crystal & method & remark & eWF [eV] \\
\hline
crystalline Ta3HfN4 on amorphous HfO2 & ML-DFT (r2SCAN) & a learned potential made the glass; this method failed a lab check & 4.45 \\